Properties predicted by machine learning for real and hypothetical materials (not simulated directly)

We ran ML-DFT (r2SCAN) on the (401) surface of Mg7Pt2Ga2 [C2/m] and found that its work function Φ is 3.8 eV.